Output of a DFT surrogate for possibly hypothetical materials.

In₆Te₉₄ glass | ML-r2SCAN with HSE06's shift (remark: a learned potential made the glass; this method failed a lab check) | estimated Tauc optical gap: 0.51 eV
amorphous Si54Al46 oxide | ML-r2SCAN with HSE06's shift (remark: a learned potential made the glass; this method failed a lab check) | estimated Tauc optical gap: 6.35 eV